Ca4BiO6 (space group R3) by ML-r2SCAN meta-GGA => high-frequency dielectric constant ε∞ (r2SCAN) 4.25
Os(0001) [P63/mmc] on HfSiO4(100) [I41/amd] by ML-r²SCAN+rVV10 with HSE06 band edges (remark: this method failed a lab check) => ΦBn 2.93 eV
LaCuPt2S4 (space group P42/mmc), (100) surface by ML-RPBE => DFT-RPBE CO adsorption energy -1.26 eV
interface between Ni(001) and HfSi2(111) (C49 structure) by ML-r²SCAN+rVV10 (remark: this method failed a lab check) => ideal work of separation 4.20 J/m2
Pt3Ge(101) [I4/mcm] on AlSb(110) [F-43m] by ML-r²SCAN+rVV10 with HSE06 band edges (remark: this method failed a lab check) => ΦBn 0.91 eV
HfTa2N2 (space group R-3m) by ML-r²SCAN, quasi-harmonic to first order => mean linear thermal expansion coefficient at room temperature from r2SCAN 5.7 ppm/K
triclinic C10H14MnO9 (space group P-1), (11-1) surface plane, from the bulk band edges by ML-r2SCAN meta-GGA => ionization potential 5.16 eV
tetragonal InLa2H (space group P4/nmm) by ML-DFT-LDA => modulus of elasticity in shear 22.1 GPa